At the ML-r2SCAN with HSE06 band edges level, F$_\text{S}$ in IrBiS (space group #198) (remark: further charges may be stable) shows a transition level above valence band (+1/0) of 1.2 eV.

At the ML-DD-RSH-CAM level, N$_\text{Si}$ in Ge$_{2}$Si (space group #5) (remark: further charges may be stable) shows a transition level above valence band (+1/0) of 0.2 eV.

At the ML-HSE06 hybrid DFT level, Ag$_\text{i}$ in AgInSe$_{2}$ (silver indium selenide) (space group #122) (remark: further charges may be stable) shows a transition level above valence band (+1/0) of 0.9 eV.

At the ML-HSE06 hybrid DFT level, F$_\text{O}$ in Au$_{2}$O$_{7}$Se$_{2}$ (space group #32) (remark: further charges may be stable) shows a transition level above valence band (+1/0) of 1.7 eV.